Machine-learning estimates, not calculations

3C-CSi, vacancy-assisted diffusion of substitutional Ti on Si sites, q=0 by ML-predicted hybrid DFT (HSE06) => migration barrier 5.9 eV
Al2O3 [C2/m], Mn migration by the interstitial mechanism, θ-phase, charge +4 by estimated DFT (r2SCAN) => migration barrier 1.54 eV
anatase O2Ti, migration of the vanadium interstitial, q=+3 by surrogate hybrid DFT (HSE06) => migration barrier 1.26 eV
wurtzite AlN, migration of the Mo interstitial, q=+3 by ML-predicted hybrid DFT (HSE06) => migration barrier 2.22 eV